Estimates, from a fitted model

compound | ML-estimated formation enthalpy [eV/atom]
intermetallic Ga$_{2}$Rh | -0.57
Rb2PdCl4 | -1.6
tetragonal KCoSe (potassium cobalt selenide) [P4/nmm] | -0.71
ZrGe (zirconium germanide) | -0.9
hexagonal intermetallic Tb$_{2}$Pr [P6$_{3}$/mmc] | -0.07
Sr$_{5}$LaP$_{3}$H$_{4}$ | -1.0
F3N2 | -0.56
AuCu$_{3}$Se$_{2}$ (gold copper selenide) | -0.16
monoclinic SrTe$_{4}$O$_{9}$ [C2/c] | -1.5
Sc$_{3}$GaS$_{6}$ (scandium gallium sulfide) | -1.9
AlAgCH2O5 | -1.7
In$_{4}$Cu$_{3}$H$_{8}$Cl$_{2}$O$_{12}$ | -1.3
intermetallic V$_{3}$Cd$_{3}$Ir$_{2}$ | -0.16
Sr(PF$_{6}$)F | -3.3
TbSe2 | -1.8
RbFeBr$_{4}$ (rubidium iron bromide) | -1.2